# Machine-learning estimates for possibly hypothetical materials

a-Pd0.34Ge0.26As0.04Te0.36
functional: ML-r2SCAN+D3
remark: a learned potential made the glass
predicted gap without tail states: 1.57 eV

tetragonal CeDy4Se3 [I4/mmm]
functional: ML-r2SCAN+rVV10
bulk modulus K: 76 GPa

amorphous hafnium lanthanum oxynitride (La/(Hf+La) = 0.26, N/(N+O) = 0.5)
functional: ML-r2SCAN meta-GGA
remark: a learned potential made the glass
DC dielectric constant: 25.0

LaAuIn4 [P-6m2], (30-31) surface
functional: ML-DFT (PBEsol)
surface energy per unit area: 0.70 J/m2

rhombohedral InSc(BO3)2 [R-3]
functional: ML-r2SCAN meta-GGA
effective mass of holes: 2.12 mₑ

monoclinic CuScO(AsO4) [P21/c], (100) surface plane, from the bulk band edges
functional: ML-HSE06 hybrid DFT
valence band maximum below the vacuum level: 8.33 eV

Ba0.5Pb0.5HfO3/Ba0.5Pb0.5ZrO3 on BiIn0.75Lu0.25O3(001)
functional: an ML model of a dielectric-dependent hybrid + SOC
remark: this method failed a lab check
band offset CBM(Ba0.5Pb0.5ZrO3) − CBM(Ba0.5Pb0.5HfO3): -0.01 eV

rhombohedral Mg3Ni3PtO8 [R-3m]
functional: ML-r2SCAN+U
bulk modulus K: 162 GPa

amorphous Mo48Sc46Y6 oxide
functional: ML-r2SCAN+rVV10
remark: a learned potential made the glass
dens.: 4.80 g/cm^3

Nb(110) (Im-3m)/BiVO4(11-1) (C2/c) interface
functional: ML-r2SCAN+rVV10
remark: this method failed a lab check
work of separation (WoS): 2.54 J/m2

Rb2S3(100) (Cmc21)/BaTiO3(010) (Amm2) interface, coincidence cell 2
functional: ML-r2SCAN+rVV10
remark: this method failed a lab check
work of separation (WoS): 0.77 J/m2

Al host with V solute at T = 600 K
functional: ML-r2SCAN meta-GGA
grain boundary segregation free energy: -0.22 eV